Estimated by a model fitted to DFT

Formula, Symmetry, Case, Theory, Remark, Result
4H-SiC, P63mc, Bi on C's site next to N on Si's site, ML-estimated HSE06, shallow levels aren't counted, 0/-1 charge-state transition energy above the VBM 2.93 eV
alpha-Al2O3, R-3c, Be-on-Al substitution as a nearest neighbour of a single Co interstitial, ML-predicted HSE06, shallow levels aren't counted, -1/-2 level relative to the VBM 7.54 eV
diamond cubic Si, -, substitutional Pd atom complexed with a vanadium interstitial, ML-estimated hybrid DFT (HSE06), shallow levels aren't counted, (0/+) donor level above the valence band 0.64 eV
monoclinic HfO2, -, complex of Se substituting for O and Ta replacing a Hf atom, surrogate HSE06, shallow levels aren't counted, ε(-1/-2) above the valence band maximum 5.63 eV
ZB GaAs, -, complex of Al substituting for Ga and Ni at a site normally held by Ga at nearest-neighbour separation, surrogate HSE06, shallow levels aren't counted, transition level for 0/-1 relative to the VBM 0.17 eV
α-quartz GeO2, -, substitutional Mg on the Ge sublattice next to a N_i interstitial, estimated HSE06, shallow levels aren't counted, location of ε(-1/-2) above the valence band edge 4.86 eV
2H-WSe2, -, nearest-neighbour pair of one Nb atom in place of a host W atom and one Fe atom in place of a host W atom, estimated HSE06, shallow levels aren't counted, location of ε(0/-1) above the valence band edge 0.17 eV
tetragonal SrTiO3, I4/mcm, Ga on the Sr sublattice as a nearest neighbour of the Br-on-O substitution, ML-predicted HSE06, shallow levels aren't counted, transition level above valence band (+4/+2) 0.48 eV
B1 MgO, -, 1NN complex of the Nb-on-Mg substitution with one Li atom in an interstitial position, surrogate HSE06, shallow levels aren't counted, position of the +4/+3 level above the VBM 2.13 eV
ceria (CeO2), Fm-3m, substitutional Te on the O site with a vacancy on the Ce sublattice as its nearest neighbour, estimated HSE06, shallow levels aren't counted, thermodynamic charge transition level (0/-2) from the valence band 2.14 eV
Si2N2O, Cmc21, Hf_Si-Lu_Si complex, surrogate HSE06, shallow levels aren't counted, ε(-1/-2) referenced to the valence band edge 6.32 eV
"crystalline InGaZnO4, with Ga and Zn ordered in rows", -, Ta_Ga-F_i complex, ML-estimated HSE06, shallow levels aren't counted, transition level above valence band (+2/+1) 0.23 eV
β-Ga2O3, -, Mo on Ga's site next to S on O's site, ML-HSE06, shallow levels aren't counted, +3/+2 charge-state transition energy above the VBM 1.38 eV
bixbyite Y2O3, -, P_O-Sr_Y pair, ML-HSE06, shallow levels aren't counted, transition level above valence band (-1/-2) 3.18 eV
zinc-blende InP, -, one Zn atom in place of a host In atom next to Nb occupying one In site, surrogate HSE06, shallow levels aren't counted, transition level above valence band (+1/0) 1.04 eV
zinc-blende BN, -, As substituting for N next to Mo in place of one B atom, surrogate HSE06, shallow levels aren't counted, 0/-1 ionization level above the VBM 4.84 eV
rhombohedral LaAlO3, -, nearest-neighbor pair of substitutional Zr on the Al sublattice and substitutional Ge on the La sublattice, estimated HSE06, shallow levels aren't counted, 0/-2 ionization level above the VBM 4.75 eV
Ge-I, -, single Bi atom replacing Ge and one K atom in place of a host Ge atom side by side, surrogate HSE06, shallow levels aren't counted, transition level above valence band (+1/0) 0.07 eV
zinc-blende ZnS, F-43m, nearest-neighbour pair of a single Si atom replacing S and Re at a site normally held by Zn, ML-predicted HSE06, shallow levels aren't counted, transition level above valence band (+2/+1) 0.35 eV
bixbyite In2O3, -, Li_In-N_i complex, ML-predicted HSE06, shallow levels aren't counted, +1/0 thermodynamic level (from VBM) 1.6 eV
litharge-type SnO, -, extra C atom between lattice sites and Y on the Sn sublattice side by side, ML-HSE06, shallow levels aren't counted, thermodynamic +3/+1 level above the valence band 0.17 eV
monoclinic ZrO2, P21/c, complex of one Zn atom in place of a host Zr atom and substitutional Ge on the Zr site at nearest-neighbour separation, ML-estimated HSE06, shallow levels aren't counted, transition level for -2/-4 relative to the VBM 4.03 eV
hexagonal La2O3, -, Ge atom occupying a La site next to Li substituting for La, estimated HSE06, shallow levels aren't counted, transition level for -1/-3 relative to the VBM 3.6 eV
wurtzite GaN, P63mc, Al substituting for Ga paired with Cl at a N site, estimated HSE06, shallow levels aren't counted, transition level for +2/0 relative to the VBM 2.97 eV